Values estimated by a neural network for real and hypothetical materials.

thulium(0001) on KNdTe$_{2}$(0001); ML-r2SCAN+rVV10 with HSE06 band edges (remark: this method failed a lab check; 4f levels left out); electron Schottky barrier: 1.65 eV
aluminum(111) on silver gallium telluride (101); ML-r2SCAN+rVV10 with HSE06 band edges (remark: this method failed a lab check); electron Schottky barrier: 0.47 eV
nickel nitride (10$\bar{1}$1) on platinum dioxide (110); ML-r2SCAN+rVV10 with HSE06 band edges (remark: this method failed a lab check); electron Schottky barrier: 0.94 eV
tantalum diboride (10$\bar{1}$1) on argon(110); ML-r2SCAN+rVV10 with HSE06 band edges (remark: this method failed a lab check); electron Schottky barrier: 3.61 eV
scandium arsenide (100) on gadolinium oxide (110); ML-r2SCAN+rVV10 with HSE06 band edges (remark: this method failed a lab check; 4f levels left out); electron Schottky barrier: 1.73 eV
Mo$_{2}$GaC(0001) on KLaO$_{2}$(10$\bar{1}$4), fit 3; ML-r2SCAN+rVV10 with HSE06 band edges (remark: this method failed a lab check); electron Schottky barrier: 1.60 eV
magnesium(0001) on cuprous oxide (111); ML-r2SCAN+rVV10 with HSE06 band edges (remark: this method failed a lab check); electron Schottky barrier: 0.54 eV
titanium nitride (100) on Cu$_{2}$HgGeS$_{4}$(103); ML-r2SCAN+rVV10 with HSE06 band edges (remark: this method failed a lab check); electron Schottky barrier: 0.41 eV
ruthenium aluminide (111) on gadolinium scandate (110); ML-r2SCAN+rVV10 with HSE06 band edges (remark: this method failed a lab check; 4f levels left out); electron Schottky barrier: 3.03 eV
I4/mmm WSi2(110) on R-3c Al2O3(0001); ML-r2SCAN+rVV10 with HSE06 band edges (remark: this method failed a lab check); electron Schottky barrier: 4.55 eV
AuSn$_{4}$(001) on disilicon dinitride oxide (110); ML-r2SCAN+rVV10 with HSE06 band edges (remark: this method failed a lab check); electron Schottky barrier: 4.20 eV
LaPt$_{2}$(110) on AlGaAs$_{2}$(100) [zincblende (110)], fit 2; ML-r2SCAN+rVV10 with HSE06 band edges (remark: this method failed a lab check); electron Schottky barrier: 0.99 eV
NdPt$_{2}$(110) on Ba$_{2}$ZnAs$_{2}$(010); ML-r2SCAN+rVV10 with HSE06 band edges (remark: this method failed a lab check; 4f levels left out); electron Schottky barrier: 0.34 eV
magnesium(0001) on manganese(II) fluoride (100); ML-r2SCAN+rVV10 with HSE06 band edges (remark: this method failed a lab check); electron Schottky barrier: 1.73 eV
Fm-3m Co2FeGa(110) on Fm-3m CaSe(100), fit 2; ML-r2SCAN+rVV10 with HSE06 band edges (remark: this method failed a lab check); electron Schottky barrier: 0.79 eV
P213 RhSi(100) on Im-3 IrAs3(100); ML-r2SCAN+rVV10 with HSE06 band edges (remark: this method failed a lab check); electron Schottky barrier: 1.05 eV
zirconium disilicide (010) on InGaP$_{2}$(001) [zincblende (100)]; ML-r2SCAN+rVV10 with HSE06 band edges (remark: this method failed a lab check); electron Schottky barrier: 0.90 eV
R-3m Bi(0001) on Pnma CaSnO3(001); ML-r2SCAN+rVV10 with HSE06 band edges (remark: this method failed a lab check); electron Schottky barrier: 0.88 eV
Fd-3m Ti2C(111) on P42/m La2Pd2O5(110); ML-r2SCAN+rVV10 with HSE06 band edges (remark: this method failed a lab check); electron Schottky barrier: 0.88 eV
Ru$_{5}$Si$_{3}$(110) on bismuth tantalate (010); ML-r2SCAN+rVV10 with HSE06 band edges (remark: this method failed a lab check); electron Schottky barrier: 1.69 eV
TmMg(100) on Bi$_{2}$OS$_{2}$(001); ML-r2SCAN+rVV10 with HSE06 band edges (remark: this method failed a lab check; 4f levels left out); electron Schottky barrier: -0.37 eV
tantalum(110) on zinc pyrovanadate (111); ML-r2SCAN+rVV10 with HSE06 band edges (remark: this method failed a lab check); electron Schottky barrier: 0.31 eV
titanium nitride (100) on tantalum(V) nitride (001); ML-r2SCAN+rVV10 with HSE06 band edges (remark: this method failed a lab check); electron Schottky barrier: 0.18 eV
LaCd(110) on thallium antimony telluride (0001); ML-r2SCAN+rVV10 with HSE06 band edges (remark: this method failed a lab check); electron Schottky barrier: -0.22 eV
P63/mmc AuSn(0001) on Ibam Ba2ZnSb2(010); ML-r2SCAN+rVV10 with HSE06 band edges (remark: this method failed a lab check); electron Schottky barrier: 0.30 eV
LaMg$_{3}$(110) on aluminum arsenide (110); ML-r2SCAN+rVV10 with HSE06 band edges (remark: this method failed a lab check); electron Schottky barrier: 0.62 eV
RbLaS2(10-14) contacted by BaPd(010); ML-r2SCAN+rVV10 with HSE06 band edges (remark: this method failed a lab check); electron Schottky barrier: 0.40 eV
iridium oxide (100) on boron phosphate (100); ML-r2SCAN+rVV10 with HSE06 band edges (remark: this method failed a lab check); electron Schottky barrier: 5.15 eV
platinum(111) on copper indium sulfide (101); ML-r2SCAN+rVV10 with HSE06 band edges (remark: this method failed a lab check); electron Schottky barrier: 0.38 eV
Fm-3m TaN(100) on P2/c InNbO4(110); ML-r2SCAN+rVV10 with HSE06 band edges (remark: this method failed a lab check); electron Schottky barrier: 0.70 eV
Co$_{2}$MnSi(111) on Ba$_{2}$NF(10$\bar{1}$4); ML-r2SCAN+rVV10 with HSE06 band edges (remark: this method failed a lab check); electron Schottky barrier: 0.29 eV
rhenium(0001) on silver thioarsenate (010); ML-r2SCAN+rVV10 with HSE06 band edges (remark: this method failed a lab check); electron Schottky barrier: 0.70 eV